Values estimated by a neural network for possibly hypothetical materials

When Si0.6Ba0.4O1.6 on a GaN substrate is calculated with ML-r2SCAN with hybrid band edges (remark: a learned potential made the glass; this method failed a lab check), the ΔEc (insulator relative to the semiconductor) is 2.6 eV.